Estimates only: a machine-learned model predicted what each named method would give, and no value below is a calculation or measurement. Some random noise has been added.

If you need the work of separation after relaxation for Ni(111) on corundum-type Al2O3(11-20) with Mg at an areal density of 7.0 nm^-2 between them (remark: not checked against measurements), ML-predicted r2SCAN gives 1.46 J/m².
Density functional theory with ML-predicted HSE06 puts the defect-pair binding energy (all species neutral, positive for attraction) for vanadium at an interstitial site with Sb occupying one O site as its nearest neighbour in ZnO at 2.5 eV.
Note on B occupying one Si site at the LaIr2 (relaxed from COD 2310884)/Si(110) interface (remark: an idealized interface): bulk-to-interface segregation energy with ML-predicted r2SCAN is -0.9 eV.
If ML-predicted r2SCAN is used for an interstitial Ta atom at the NbGe2/Si(001) interface (remark: an idealized interface), the resulting segregation energy (energy change on moving the dopant from inside the semiconductor to its most stable interface site) is -1.9 eV.
In ML-predicted r2SCAN, the best-site segregation energy associated with the amorphous La0.9Ga0.1O1.5/SiGe(001) heterointerface hosting Ga at a site normally held by Si (remark: an idealized interface; a learned potential made the glass) is -0.18 eV.
[ML-predicted r2SCAN+rVV10] The impurity-modified work of separation for Cu(111)/Ti2N(111) (anti-rutile structure) with F at 0.73 monolayer coverage between film and substrate (remark: this method has passed no lab check, and failed one on pairs that react) is 0.6 J/m2.
For fluorite CeO2 with Au at a site normally held by Ce sitting right next to B occupying one Ce site, the defect-pair binding energy (all species neutral, positive for attraction) expected from ML-predicted HSE06 is 0.21 eV.
The value we adopt for the ML-predicted HSE06 defect binding energy (pair and separate parts all uncharged, positive means bound) of substitutional Cr on the Si site with an interstitial Co atom as its nearest neighbour in 3C-SiC is 2.7 eV.
For Pb(111) on B-ended aluminium diboride-type TaB2(0001) with 8.1e14 H atoms per square centimetre between them (remark: not checked against measurements), ML-predicted r2SCAN gives the interfacial work of separation as 0.1 J/m².
Using ML-predicted HSE06, we find that the trapping energy (energy released when the neutral cluster binds one more neutral interstitial) for an interstitial Ag atom attached to a vacancy whose nearest neighbours include two Si in Ge (Fd-3m) is 3.8 eV.
For the work of separation after relaxation for a layer of NiAl(110) on a substrate of CrB-type VB(101) with B at 0.08 monolayer coverage sandwiched between them (remark: this method has passed no lab check, and failed one on pairs that react), the ML-predicted r2SCAN+rVV10 value is about 4.0 J/m².
ML-predicted r2SCAN predicts the relaxed work of adhesion for Au(111)/rutile-type RuO2(101) with a sheet density of 7.2e14 H atoms per cm² between film and substrate (remark: not checked against measurements) to be 0.2 J/m².
Using ML-predicted HSE06, we find that the association energy (energy released on pairing, with all species neutral) for Si at a site normally held by Ge and the F_Ge substitutional defect on neighbouring sites in germanium is about 0.81 eV.
The interfacial segregation energy that ML-predicted r2SCAN assigns to CoAl on Si(001) with one B atom in an interstitial position at the interface (remark: an idealized interface) is about -3.3 eV.
